Rough figures, taken from calculations and perturbed at random

Task: estimate the approximate hybrid DFT (HSE06) result for the Li–Ba complex (Li_i–Ba_Hf) in monoclinic hafnia (remark: the host may rearrange around Ba_Hf–Li_i(+1); the host may rearrange around Ba_Hf(0)).
Answer: binding energy (positive = bound) for (Ba_Hf–Li_i)^{•} from Ba_Hf^{×} + Li_i^{•} 0.04 eV

Q: What does approximate hybrid DFT (HSE06) give for B on Si's site next to interstitial F in 4H-SiC [P63mc] (remark: B_Si–F_i can rearrange into a lower defect)?
A: The binding energy (positive = bound) for neutral defects is 3.35 eV.

Task: estimate the approximate hybrid DFT (HSE06) result for the C–C complex (C_O–C_O) in corundum (aluminum oxide) (remark: a level of C_O–C_O may be missing).
Answer: binding energy (positive = bound) for (C_O–C_O)^{••} from C_O^{×} + C_O^{••} 6.06 eV

Q: What does approximate hybrid DFT (HSE06) give for the O–P complex (O_i–P_Si) in quartz (silica) [P3221]?
A: The binding energy (positive = bound) for (P_Si–O_i)^{×} from P_Si^{•} + O_i′ is 1.7 eV.